Estimated by a model fitted to DFT

formula	theory	remark	result
trigonal SrZn2P2(0001) with a rhombohedral Ge4As2Te7(0001) overlayer	ML-predicted r²SCAN+rVV10	-	work of separation per unit area 0.54 J m-2
tetragonal Hf2Si(001) with an orthorhombic ZrPtGe(001) overlayer	ML-predicted r²SCAN+rVV10	-	work of separation per unit area 4.11 J m-2
B2 TiRe(110) with a bcc Cs(110) overlayer	ML-predicted r²SCAN+rVV10	-	work of separation per unit area 1.01 J m-2
spinel MgSc2S4(100) with a cubic HfC(100) overlayer	ML-predicted r²SCAN+rVV10	this method failed a lab check: work of separation	work of separation per unit area 0.85 J m-2
hexagonal Ti(0001) with a rhombohedral Pd20Te7(11-20) overlayer	ML-predicted r²SCAN+rVV10	-	work of separation per unit area 4.14 J m-2
monoclinic NdSe2(100) with a fcc Pt(100) overlayer	ML-predicted r²SCAN+rVV10	this method failed a lab check: work of separation	work of separation per unit area 2.19 J m-2
cubic Cu3Au(111) with a hexagonal Ru(10-11) overlayer	ML-predicted r²SCAN+rVV10	-	work of separation per unit area 3.82 J m-2
orthorhombic Sr2SnS4(100) with a MAX-phase Ti2GaN(0001) overlayer	ML-predicted r²SCAN+rVV10	this method failed a lab check: work of separation	work of separation per unit area 2.83 J m-2
P42/mnm MoO2(100) on I4/mmm Sr2TiO4(001)	ML-predicted r²SCAN+rVV10	this method failed a lab check: work of separation	work of separation per unit area 0.8 J m-2
hexagonal YCu5(0001) with a tetragonal BaNb4O6(001) overlayer	ML-predicted r²SCAN+rVV10	-	work of separation per unit area 2.22 J m-2
P63/mmc AuSn(10-10) on P21/c Ca3WO6(001)	ML-predicted r²SCAN+rVV10	this method failed a lab check: work of separation	work of separation per unit area 0.94 J m-2
P63/mmc PtSn(10-11) on P42/mnm SnO2(110)	ML-predicted r²SCAN+rVV10	this method failed a lab check: work of separation	work of separation per unit area 1.56 J m-2
Ni(111) on IrO2(100) (rutile type)	ML-predicted r²SCAN+rVV10	this method has passed no lab check, and failed one on pairs that react	interface separation energy 3.08 J m-2
P6/mmm YSi2(10-11) on Pm-3m SrHg(100)	ML-predicted r²SCAN+rVV10	-	work of separation per unit area 1.53 J m-2
tetragonal Ba3In2O6(001) with a rock-salt HgPo(100) overlayer	ML-predicted r²SCAN+rVV10	this method failed a lab check: work of separation	work of separation per unit area 0.59 J m-2
Pm-3m HoRh(110) on P42/m La2Pd2O5(100)	ML-predicted r²SCAN+rVV10	this method failed a lab check: work of separation	work of separation per unit area 2.33 J m-2
P6/mmm LaGa2(10-11) on R-3m Bi2Se3(0001)	ML-predicted r²SCAN+rVV10	this method failed a lab check: work of separation	work of separation per unit area 0.76 J m-2
body-centered tetragonal In(110) with a hexagonal Mg(10-10) overlayer	ML-predicted r²SCAN+rVV10	-	work of separation per unit area 1.17 J m-2
cubic HfO2(111) with an orthorhombic CuTe(001) overlayer	ML-predicted r²SCAN+rVV10	this method failed a lab check: work of separation	work of separation per unit area 0.32 J m-2
trigonal PtS2(0001) with a hexagonal WB2(0001) overlayer	ML-predicted r²SCAN+rVV10	this method failed a lab check: work of separation	work of separation per unit area 2.79 J m-2
fcc Ag(110) with a cubic SrTl(111) overlayer	ML-predicted r²SCAN+rVV10	-	work of separation per unit area 1.64 J m-2
hexagonal Pd2Si(11-21) with a monoclinic MoO2(10-1) overlayer	ML-predicted r²SCAN+rVV10	-	work of separation per unit area 1.56 J m-2
fcc Rh(110) with a hexagonal YCu5(11-21) overlayer	ML-predicted r²SCAN+rVV10	-	work of separation per unit area 3.99 J m-2
Pnma Cr3C(001) on P-3m1 TiTe2(0001)	ML-predicted r²SCAN+rVV10	-	work of separation per unit area 1.98 J m-2